Estimates from a network trained on simulations for real and hypothetical materials.

## SrPbSiO4 [P212121]
ML-r²SCAN results
mean electron effective mass: 1.43 electron masses

## Na2LiPS4 [I-4, No. 82]
ML-r²SCAN results
formation energy: -1.06 eV per atom

## Immm CsS(010)/P6_3mc AlN(10-10)
ML-r²SCAN+rVV10 results
remark: this method failed a lab check
work of separation: 0.82 J/m²

## NaVCl4 [P21/c], (010) surface, from the bulk band edges
ML-r²SCAN+U results
ionization potential: 6.95 eV

## P-3m1 Ta2C(01-11)/P6_3/mmc Cd(0001)
ML-r²SCAN+rVV10 results
remark: this method failed a lab check
work of separation: 1.98 J/m²

## K(110) bonded to PbF2(111)
ML-r²SCAN+rVV10 with HSE06 band edges results
electron barrier: 0.90 eV

## Ba3InS4I [Cc, No. 9]
ML-r²SCAN and r²SCAN+rVV10 results
static dielectric constant: 13.8

## Zr3MoN6 [C2/m]
ML-r²SCAN results
formation energy: -1.30 eV per atom

## Al2O5 [C2/c, No. 15]
ML-r²SCAN+rVV10 results
mean electron effective mass: 1.79 electron masses

## amorphous NbBMgOxNy (Nb:B:Mg = 56:31:13, O:N = 94:6)
ML-r²SCAN+rVV10 results
remark: a learned potential made the glass
density: 3.86 g/cm³

## P-6m2 InSe(0001)/Pca2_1 ZrO2(210)
ML-r²SCAN+rVV10 results
remark: this method failed a lab check
work of separation: 0.41 J/m²

## ordered Ba0.875Ca0.125O2 [Cm, No. 8]
ML-r²SCAN results
static dielectric constant: 16.3